Neural-network predictions (not first-principles results).

When P3Pt (space group I4/mmm, tetragonal) is calculated with ML-DFT (r2SCAN), the mean linear thermal expansion at 300 K is 7 ppm/K.
When HfP4Zr3 (space group Pm-3m, cubic) is calculated with ML-r2SCAN, quasi-harmonic to first order, the mean linear thermal expansion at 300 K by r2SCAN is 8 10⁻⁶/K.
When CoPTe (space group P213) is calculated with ML-DFT (r2SCAN), the mean linear thermal expansion at 300 K is 9 ppm/K.
We ran ML-r2SCAN+rVV10 on ZrSiSe (space group P4/nmm) and found that its mean linear thermal expansion at 300 K is 10 ppm/K.
When calcium tellurate (space group I41/a, tetragonal) is calculated with ML-DFT (r2SCAN), the mean linear thermal expansion at 300 K is 12 ppm/K.
We ran ML-r2SCAN, quasi-harmonic to first order on KO6SbTi2 (space group Pma2, orthorhombic) and found that its mean linear thermal expansion at 300 K by r2SCAN is 10 10⁻⁶/K.
When CaCu2Si (space group P21/c, monoclinic) is calculated with ML-r2SCAN, quasi-harmonic to first order, the mean linear thermal expansion at 300 K by r2SCAN is 15 10⁻⁶/K.
When Cu3Ga (space group P63/mmc) is calculated with ML-DFT (r2SCAN), the mean linear thermal expansion at 300 K is 17 ppm/K.
When AlO5SbSr2 (space group Pca21, orthorhombic) is calculated with ML-r2SCAN+rVV10, the mean linear thermal expansion at 300 K is 11 ppm/K.
We ran ML-r2SCAN, quasi-harmonic to first order on Ag4AlSn3Sr2 (space group P-4m2, tetragonal) and found that its mean linear thermal expansion at 300 K by r2SCAN is 18 10⁻⁶/K.
We ran ML-r2SCAN, quasi-harmonic to first order on zirconium monoboride (space group Cmcm, orthorhombic) and found that its mean linear thermal expansion at 300 K by r2SCAN is 6 10⁻⁶/K.
We ran ML-DFT (r2SCAN) on Sb3V4Zr2 (space group C2/m, monoclinic) and found that its mean linear thermal expansion at 300 K is 10 ppm/K.